Calculated results with some random noise added

Formula; Symmetry; Case; Theory; Remark; Result
α-Al2O3; -; N(i) [+3]; approximate r2SCAN; r2SCAN's barrier changed by +0.36 eV from the smaller supercell to the larger, so it may not be converged in the cell's size; energy barrier for diffusion (excluding formation) (in all three dimensions) 2.64 eV
wurtzite ZnO; -; Ti atom at an interstitial site in the +4 charge state; approximate r2SCAN; In r2SCAN a form with the displaced host atom further from the guest, or the host further rearranged, lies up to 0.5 eV below the lowest compact form; kinetic barrier to long-range diffusion (within the (0 0 1) plane) 1.42 eV
TiN; -; Pt_Ti–V_Ti pair, rock-salt; approximate r2SCAN; -; diffusion barrier (in all three dimensions) 3.39 eV
ZrSiO4; I41/amd; vacancy-mediated S diffusion, zircon-type, on O's site, paired with a vacancy of O, charge +2; approximate HSE06; -; diffusion barrier (in all three dimensions) 2.66 eV
3C-SiC; -; La_int^+3; approximate HSE06; -; hopping barrier for long-range diffusion (in all three dimensions) 3.04 eV
MoS2; P63/mmc; Zr atom at an interstitial site, q = +2, bulk 2H, unpaired electrons: 2; approximate HSE06; "r2SCAN's barrier changed by -0.22 eV from the smaller supercell to the larger, so it may not be converged in the cell's size; The lowest form's or the saddle's largest moves, in the smaller cell and then in HSE06, add up to over 0.8 Å, so HSE06's value is less sure"; migration barrier (within the (0 0 1) plane) 1.12 eV
Y2O3; -; interstitial Zr atom in charge state +4, bixbyite; approximate r2SCAN; "r2SCAN's barrier changed by -0.51 eV from the smaller supercell to the larger, so it may not be converged in the cell's size; In r2SCAN a form with the displaced host atom further from the guest, or the host further rearranged, lies up to 0.5 eV below the lowest compact form"; rate-limiting migration barrier (in all three dimensions) 1.69 eV
MgO; Fm-3m; interstitially diffusing C in the 0 charge state, rock-salt, unpaired electrons: 2; approximate r2SCAN; -; hopping barrier for long-range diffusion (in all three dimensions) 3.34 eV